## hexagonal La₃HfBi₅ intermetallic in No. 193
ML-r²SCAN+rVV10 results
reflection dip wavelength λ_dip: 517 nm